At the ML-r²SCAN with hybrid band edges level, an amorphous Ga0.8Mg0.2O1.02N0.25 gate dielectric on GaN (remark: a learned potential made the glass; this method failed a lab check) shows an electron barrier of 0.27 eV.

According to ML-r²SCAN with hybrid band edges, an amorphous Ho0.9B0.1O1.5 gate dielectric on GaN (remark: a learned potential made the glass; this method failed a lab check; 4f levels left out) has an electron barrier of 1.55 eV.

According to ML-r²SCAN with hybrid band edges, an amorphous Y0.9La0.1O1.5 gate dielectric on Ge (remark: a learned potential made the glass; this method failed a lab check) has an electron barrier of 2.48 eV.

According to ML-r²SCAN with hybrid band edges, an amorphous SmTaO4 gate dielectric on 4H-SiC (remark: a learned potential made the glass; this method failed a lab check; 4f levels left out) has an electron barrier of 0.28 eV.

According to ML-r²SCAN with hybrid band edges, amorphous Zn2P2O7 on monolayer WSe2 (remark: a learned potential made the glass; this method failed a lab check) has an electron barrier of 1.22 eV.

At the ML-r²SCAN with hybrid band edges level, an amorphous LaN0.27O1.09 gate dielectric on GaN (remark: a learned potential made the glass; this method failed a lab check) shows an electron barrier of 0.78 eV.

According to ML-r²SCAN with hybrid band edges, an amorphous Al0.8Ho0.2O1.5 gate dielectric on 4H-SiC (remark: a learned potential made the glass; this method failed a lab check; 4f levels left out) has an electron barrier of 0.90 eV.

According to ML-r²SCAN with hybrid band edges, an amorphous Tb0.6Nb0.4O1.9 gate dielectric on GaN (remark: a learned potential made the glass; this method failed a lab check; 4f levels left out) has an electron barrier of 1.19 eV.

At the ML-r²SCAN with hybrid band edges level, an amorphous Ge3N4 gate dielectric on GaN (remark: a learned potential made the glass; this method failed a lab check) shows an electron barrier of 0.43 eV.

At the ML-r²SCAN with hybrid band edges level, amorphous Be0.8Ti0.2O1.2 on monolayer WSe2 (remark: a learned potential made the glass; this method failed a lab check) shows an electron barrier of 1.31 eV.

According to ML-r²SCAN with hybrid band edges, an amorphous B0.8Sr0.2O1.4 gate dielectric on GaN (remark: a learned potential made the glass; this method failed a lab check) has an electron barrier of 3.55 eV.

At the ML-r²SCAN with hybrid band edges level, amorphous Si0.6Mg0.4O1.6 on monolayer WS2 (remark: a learned potential made the glass; this method failed a lab check) shows an electron barrier of 2.54 eV.

According to ML-r²SCAN with hybrid band edges, an amorphous Be0.3Ba0.7O gate dielectric on GaN (remark: a learned potential made the glass; this method failed a lab check) has an electron barrier of 1.10 eV.

At the ML-r²SCAN with hybrid band edges level, an amorphous Nb0.7La0.3O2.2 gate dielectric on ML MoTe2 (remark: a learned potential made the glass; this method failed a lab check) shows an electron barrier of 0.65 eV.

According to ML-r²SCAN with hybrid band edges, an amorphous InScO3 gate dielectric on 4H-SiC (remark: a learned potential made the glass; this method failed a lab check) has an electron barrier of -1.25 eV.

At the ML-r²SCAN with hybrid band edges level, an amorphous TmN0.14O1.29 gate dielectric on SiGe (remark: a learned potential made the glass; this method failed a lab check; 4f levels left out) shows an electron barrier of 1.91 eV.

At the ML-r²SCAN with hybrid band edges level, an amorphous Sr0.6Si0.4O1.02N0.25 gate dielectric on GaN (remark: a learned potential made the glass; this method failed a lab check) shows an electron barrier of 1.79 eV.

According to ML-r²SCAN with hybrid band edges, an amorphous Ge0.2Hf0.8O2 gate dielectric on 4H-SiC (remark: a learned potential made the glass; this method failed a lab check) has an electron barrier of 0.89 eV.

According to ML-r²SCAN with hybrid band edges, an amorphous Al0.6Zr0.4O1.7 gate dielectric on Ga2AsSb (remark: a learned potential made the glass; this method failed a lab check) has an electron barrier of 2.48 eV.

At the ML-r²SCAN with hybrid band edges level, amorphous BeGeO3 on GaN (remark: a learned potential made the glass; this method failed a lab check) shows an electron barrier of 1.71 eV.

At the ML-r²SCAN with hybrid band edges level, amorphous B0.8P0.2O1.7 on monolayer MoS2 (remark: a learned potential made the glass; this method failed a lab check) shows an electron barrier of 3.55 eV.

At the ML-r²SCAN with hybrid band edges level, an amorphous LaAs0.14O1.29 gate dielectric on 4H-SiC (remark: a learned potential made the glass; this method failed a lab check) shows an electron barrier of 0.01 eV.

At the ML-r²SCAN with hybrid band edges level, amorphous Sn0.6Zr0.4O2 on Ge7Sn (remark: a learned potential made the glass; this method failed a lab check) shows an electron barrier of 0.87 eV.

According to ML-r²SCAN with hybrid band edges, an amorphous LuN0.39O0.91 gate dielectric on AlGaAs2 (remark: a learned potential made the glass; this method failed a lab check) has an electron barrier of 0.72 eV.